Estimated by a model fitted to DFT

Calculations on Cd replacing Cu neighboring the Cu vacancy in cuprite (dicopper oxide) with ML-estimated hybrid DFT (HSE06) yield a pair binding energy (positive if bound) for (Cd_Cu-V_Cu)^{0} from Cd_Cu^{+} + V_Cu^{-} of 1.28 eV.

Calculations on As replacing O neighboring W replacing Hf in monoclinic hafnium dioxide (No. 14) with ML-estimated hybrid DFT (HSE06) yield a pair binding energy (positive if bound) for Fermi energy at the conduction band edge of 0.56 eV.

With ML-estimated hybrid DFT (HSE06), we obtain for P on Si's site next to interstitial N in zinc-blende SiGe (F-43m) (an ordered alloy) a pair binding energy (positive if bound) for Fermi energy at mid-gap of 0.71 eV.

Calculations on a substitutional Sb impurity neighboring an interstitial Fe atom in Si (silicon) with ML-estimated hybrid DFT (HSE06) yield a pair binding energy (positive if bound) for (Sb_Si-Fe_i)^{+} from Sb_Si^{+} + Fe_i^{0} of 0 eV.

Calculations on Hf replacing In neighboring Se replacing O in bixbyite indium sesquioxide with ML-predicted hybrid DFT (HSE06) yield a pair binding energy (positive if bound) for (Hf_In-Se_O)^{3+} from Hf_In^{+} + Se_O^{2+} of -0.77 eV.

Calculations on Sr replacing Zr neighboring an interstitial Mn atom in monoclinic zirconium oxide (No. 14) with surrogate hybrid DFT (HSE06) yield a pair binding energy (positive if bound) for neutral defects of 4.83 eV.

Calculations on Sr replacing Ga neighboring Zn replacing Ga in GaAs (gallium(III) arsenide) with surrogate hybrid DFT (HSE06) yield a pair binding energy (positive if bound) for Fermi energy at the valence band edge of 0.42 eV.

With ML-estimated hybrid DFT (HSE06), we obtain for an interstitial Co atom neighboring a Zn interstitial in ZnO (zinc(II) oxide) a pair binding energy (positive if bound) for Fermi energy at mid-gap of -0.82 eV.

Calculations on Ga on Si's site next to Nb on Si's site in 4H-SiC (P63mc) with estimated hybrid DFT (HSE06) yield a pair binding energy (positive if bound) for (Ga_Si-Nb_Si)^{2-} from Ga_Si^{-} + Nb_Si^{-} of -0.42 eV.

Calculations on Al replacing Ga neighboring Li replacing Ga in GaSb (gallium antimonide) with surrogate hybrid DFT (HSE06) yield a pair binding energy (positive if bound) for Fermi energy at the conduction band edge of -0.04 eV.

With ML-estimated hybrid DFT (HSE06), we obtain for Al replacing Ce neighboring Ta replacing Ce in fluorite cerium(IV) oxide a pair binding energy (positive if bound) for neutral defects of 2.8 eV.

With ML-estimated hybrid DFT (HSE06), we obtain for Ag replacing Cd neighboring C replacing Te in CdTe (cadmium telluride) a pair binding energy (positive if bound) for (Ag_Cd-C_Te)^{3-} from Ag_Cd^{-} + C_Te^{2-} of -0.7 eV.

Calculations on a substitutional Sn impurity neighboring an interstitial N atom in diamond (carbon) with estimated hybrid DFT (HSE06) yield a pair binding energy (positive if bound) for neutral defects of 0.49 eV.

Calculations on Be on Al's site next to C on O's site in α-Al2O3 (R-3c) with ML-hybrid DFT (HSE06) yield a pair binding energy (positive if bound) for (Be_Al-C_O)^{5+} from Be_Al^{-} + C_O^{6+} of 4.5 eV.

With ML-estimated hybrid DFT (HSE06), we obtain for Ba replacing Mo neighboring Ga replacing Mo in molybdenite (molybdenum(IV) sulfide) (No. 194) a pair binding energy (positive if bound) for neutral defects of 1.47 eV.

Calculations on Sc replacing Zn neighboring an interstitial N atom in InGaZnO4 (IGZO) (No. 10) (compositionally ordered alloy) with ML-hybrid DFT (HSE06) yield a pair binding energy (positive if bound) for Fermi energy at the conduction band edge of 0.97 eV.

Calculations on La on Hf's site next to interstitial O in HfZrO4 (Pc) (an ordered alloy) with surrogate hybrid DFT (HSE06) yield a pair binding energy (positive if bound) for neutral defects of 0.81 eV.

Calculations on Ge replacing Ga neighboring an interstitial Na atom in GaN (gallium(III) nitride) with ML-hybrid DFT (HSE06) yield a pair binding energy (positive if bound) for neutral defects of -0.36 eV.

With ML-estimated hybrid DFT (HSE06), we obtain for Na replacing Si neighboring an interstitial F atom in alpha-quartz silicon dioxide a pair binding energy (positive if bound) for (Na_Si-F_i)^{-} from Na_Si^{-} + F_i^{0} of 2.1 eV.

With ML-estimated hybrid DFT (HSE06), we obtain for As replacing In neighboring Mo replacing In in InP (indium(III) phosphide) a pair binding energy (positive if bound) for Fermi energy at the valence band edge of -1.02 eV.

With estimated hybrid DFT (HSE06), we obtain for an interstitial Cl atom neighboring an interstitial vanadium atom in Ge (germanium) a pair binding energy (positive if bound) for neutral defects of 1.14 eV.

With ML-estimated hybrid DFT (HSE06), we obtain for Mg replacing B neighboring Ni replacing B in h-boron nitride a pair binding energy (positive if bound) for (Mg_B-Ni_B)^{-} from Mg_B^{-} + Ni_B^{0} of 0.89 eV.

Calculations on Mn replacing Al neighboring a La interstitial in rhombohedral lanthanum aluminum oxide with ML-estimated hybrid DFT (HSE06) yield a pair binding energy (positive if bound) for (Mn_Al-La_i)^{0} from Mn_Al^{-} + La_i^{+} of 1.58 eV.

With ML-predicted hybrid DFT (HSE06), we obtain for Si replacing Ga neighboring an interstitial Cu atom in beta-gallia a pair binding energy (positive if bound) for (Si_Ga-Cu_i)^{2+} from Si_Ga^{+} + Cu_i^{+} of -0.27 eV.